Values estimated by a neural network for materials that may not exist.

ML-r2SCAN run on Ca9Ge3Mo2O19 (C2/c), neutral Ge vacancy, Ge-rich finished: formation energy = 2.82 eV
ML-r2SCAN run on CuLa2Sr4Sb2O13 (P-1) finished: electronic permittivity by r2SCAN = 4.13
ML-r2SCAN+rVV10 run on Ba16OTe15 (Im-3m) finished: hole mass = 0.75 m_e
ML-r2SCAN run on amorphous C41H21Ti38 at 2.326 g/cm³ (remark: a learned potential made the glass) finished: static dielectric constant = 16.4
ML-r2SCAN run on Ru (P6_3/mmc), isolated Fe solute atom finished: heat of solution from its element = 0.42 eV
ML-r2SCAN run on Fe6Ni2Pd9Pt (Amm2) finished: estimated band gap = 0.00 eV
ML-r2SCAN+rVV10 with HSE06 band edges run on P63/mmc K3Sb(0001) on P42/nmc Zn3P2(100), fit 2 finished: valence offset (film less substrate) = -0.04 eV
ML-r2SCAN run on Nd4Ge2O7Te2Se (I4_1/amd), (101) face (remark: 4f levels left out) finished: ionization potential = 4.97 eV
ML-r2SCAN on a learned potential's paths run on Fe3MnS4 (P-43m), V_Mn migration, ion charge: 2, path: the easiest finished: migration barrier = 1.22 eV
ML-r2SCAN+rVV10 with HSE06 band edges run on monolayer PtTe2 on Pt(100) (remark: this method failed a lab check) finished: electron barrier = 1.00 eV
ML-r2SCAN run on Y4SnGe2 (I-42d) finished: mean linear thermal expansion at 300 K = 11.6 ppm/K
ML-r2SCAN+D3 run on amorphous Te71As29 (remark: a learned potential made the glass) finished: formation energy = 0.12 eV/atom
ML-r2SCAN+U run on FeBa2H6 (Fm-3m) (remark: without LO-TO splitting) finished: highest zone-center phonon = 1591 cm-1
ML-r2SCAN run on Bi2ScSn2Te (P6_3/mmc), (10-12) face finished: work function = 4.25 eV
ML-r2SCAN run on Lu5Si3/GaN(000-1) metal-semiconductor junction finished: interface energy = -0.23 J/m²
ML-r2SCAN run on AgVO3 (P-1) (remark: without LO-TO splitting) finished: highest zone-center phonon = 908 cm-1